Calculated results with some random noise added

| Crystal | Symmetry | Case | Functional | Remark | Result |
|---|---|---|---|---|---|
| β-Ga2O3 | C2/m | Fe on Ga's site next to Ge on Ga's site | approximate HSE06 | - | binding energy (positive if they attract) (Fermi level at the conduction band's bottom) 0.58 eV |
| m-hafnia | - | complex formed by a substitutional barium impurity at the hafnium site and a substitutional tantalum impurity at the hafnium site | approximate HSE06 | the host may rearrange around Ba_Hf(0) | binding energy (positive if they attract) (between neutral defects) 2.9 eV |